Estimates for ideal, clean interfaces

compound	theory	remark	work of separation [J/m²]
BaPd(010)/NbSe2(0001)	ML-r²SCAN+rVV10	-	1.43
NdTe(100)/cubic La(100)	ML-r²SCAN+rVV10	-	1.32
ZrTe5(010)/Hf5Ge3(0001)	ML-r²SCAN+rVV10	-	1.8
LuIr2(100)/Co2MnSi(111)	ML-r²SCAN+rVV10	-	4.28
interface between Mo(110) and ScN(001)	ML-r²SCAN+rVV10	this method failed its lab check	2.19
PrH2(111)/MgMoO4(110)	ML-r²SCAN+rVV10	this method failed a lab check: work of separation	1.01
VNi3(001)/ScAl3C3(10-10)	ML-r²SCAN+rVV10	this method failed a lab check: work of separation	2.26
Ru4Si3(010)/Cs2PtC2(10-10)	ML-r²SCAN+rVV10	this method failed a lab check: work of separation	0.78